* K(110)/BaO-terminated BaTiO3(001) stack: ML-r2SCAN+rVV10 (remark: this method failed a lab check) W_sep 0.28 J/m²
* Ga(010)/LaAlO3(10−14) stack: ML-r2SCAN+rVV10 (remark: this method failed a lab check) W_sep 1.03 J/m²
* Re(0001) on VN(110) (rock salt structure): ML-r2SCAN+rVV10 (remark: this method failed a lab check) W_sep 4.35 J/m²
* AgMg(110)/TeO2(101) stack: ML-r2SCAN+rVV10 (remark: this method failed a lab check) W_sep 1.59 J/m²